Values estimated by a neural network for real and hypothetical materials

With ML-hybrid DFT (HSE06), we obtain for a (1 1 4)-oriented AgAl$_3$As$_2$S$_2$ surface (space group #115) (from the bulk band edges) a VBM depth below vacuum of 5.93 eV.
With ML-hybrid DFT (HSE06), we obtain for the (010) surface of Sr2GaAsSe5 (space group Cmc21) (from the bulk band edges) a VBM depth below vacuum of 6.01 eV.
Calculations on a (1 0 0)-oriented LaFeO$_3$ surface (space group #62) (from the bulk band edges) with ML-r2SCAN+U yield a VBM depth below vacuum of 5.90 eV.
With ML-r2SCAN+U, we obtain for a (1 1 3)-oriented AcMn$_3$Cr$_4$O$_{12}$ surface (space group #43) (from the bulk band edges) a VBM depth below vacuum of 5.26 eV.
Calculations on a (0 1 0)-oriented C$_{10}$H$_{12}$CoHf$_2$O$_6$ surface (space group #15) (from the bulk band edges) with ML-r2SCAN+rVV10 yield a VBM depth below vacuum of 5.20 eV.
With ML-hybrid DFT (HSE06), we obtain for a (10$\bar{1}$1)-oriented S surface (space group #152) (from the bulk band edges) a VBM depth below vacuum of 6.22 eV.
With ML-r2SCAN+rVV10, we obtain for a (2 0 $\bar{1}$)-oriented Ag$_2$ZrSe$_3$ surface (space group #12) (from the bulk band edges) a VBM depth below vacuum of 5.58 eV.
Calculations on the (131) surface of BaSr5Te6 (space group C2/m) (from the bulk band edges) with ML-r2SCAN+rVV10 yield a VBM depth below vacuum of 4.65 eV.